Al2TaV3O13 in C2/m, (201) surface, from the bulk band edges / ML-HSE06 / ionization potential 9.3 eV
ScVO2(TeO3)2 in P21/c, (001) surface, from the bulk band edges / ML-r2SCAN / ionization potential 6.7 eV
Sr10Be3Cu2H28 in C2, (100) surface, from the bulk band edges / ML-r2SCAN / ionization potential 4.3 eV
(010) manganese(II) orthosilicate surface in Pbam, no. 55, from the bulk band edges / ML-r²SCAN+U / ionization potential 4.6 eV
(11-20) Sc3LuO6 surface in R-3, no. 148, from the bulk band edges / ML-HSE06 / ionization potential 6.0 eV
(010) Bi2Nb4O13 surface in Cmc2_1, no. 36, from the bulk band edges / ML-HSE06 / ionization potential 7.9 eV
Mg4HfN4 in I-4, (100) surface, from the bulk band edges / ML-HSE06 / ionization potential 4.7 eV
(11-20) KSbTeO6 surface in P312, no. 149, from the bulk band edges / ML-HSE06 / ionization potential 9.2 eV